Machine-learning estimates, not calculations

* Ni3Sn4(001) (C2/m) on InGaAs2(001) (P-4m2) [zincblende (100)]: surrogate r²SCAN+rVV10 (remark: this method failed a lab check: work of separation) interfacial work of separation 1.31 J/m^2